Rough figures, taken from calculations and perturbed at random.

Checked the approximate HSE06 + spin-orbit coupling conduction band offset Ec(second layer) − Ec(first layer) for Al₀.₅₆₂₅In₀.₄₃₇₅P/Al₀.₂₅Ga₀.₇₅As₀.₆₈₇₅P₀.₃₁₂₅, coherently strained to (001)-oriented In₀.₇₅Ga₀.₂₅P and got about 0.23 eV.
If you need the conduction band offset Ec(second layer) − Ec(first layer) for Zn₀.₈₇₅Mg₀.₁₂₅Se₀.₉₃₇₅Te₀.₀₆₂₅/Zn₀.₈₇₅Mg₀.₁₂₅S₀.₆₈₇₅Te₀.₃₁₂₅, coherently strained to (001)-oriented GaAs, approximate HSE06 + spin-orbit coupling gives -0.1 eV.
The conduction band offset Ec(second layer) − Ec(first layer) that approximate HSE06 + spin-orbit coupling assigns to Zn0.5625Cd0.4375S/ZnS0.8125Te0.1875 on ZnS0.8125Te0.1875(001) is about 0.51 eV.
The predicted conduction band offset Ec(second layer) − Ec(first layer) for ZnTe₀.₇₅S₀.₂₅/CdS, coherently strained to (001)-oriented CdS, using approximate HSE06 + spin-orbit coupling, is -0.71 eV.
In this work, the conduction band offset Ec(second layer) − Ec(first layer) for In0.0625Al0.9375As0.0625P0.9375/Al0.6875Ga0.3125As0.375P0.625 on GaP(001) at the approximate HSE06 + spin-orbit coupling level is 0.2 eV.
For the conduction band offset Ec(second layer) − Ec(first layer) for In₀.₆₂₅Al₀.₃₇₅As₀.₅₆₂₅Sb₀.₄₃₇₅/GaSb, coherently strained to (001)-oriented GaSb, the approximate HSE06 + spin-orbit coupling value is about 0.2 eV.
The approximate HSE06 + spin-orbit coupling functional places the conduction band offset Ec(second layer) − Ec(first layer) for CdS0.6875Te0.3125/CdS0.25Se0.75 on GaSb(001) at -0.15 eV.
The entry for In₀.₄₃₇₅Al₀.₀₆₂₅Ga₀.₅P/Ge, coherently strained to (110)-oriented Ge (remark: this method failed a lab check: barrier for electrons) records the approximate HSE06 + spin-orbit coupling conduction band offset Ec(second layer) − Ec(first layer) as about -0.28 eV.
For GaAs₀.₄₃₇₅P₀.₅Sb₀.₀₆₂₅/Ga₀.₁₈₇₅Al₀.₈₁₂₅As, coherently strained to (001)-oriented GaAs, approximate HSE06 + spin-orbit coupling gives the conduction band offset Ec(second layer) − Ec(first layer) as -0.21 eV.
For In0.5Ga0.5P/GaAs0.6875P0.3125 on GaAs(110), the approximate HSE06 + spin-orbit coupling conduction band offset Ec(second layer) − Ec(first layer) is 0.2 eV.
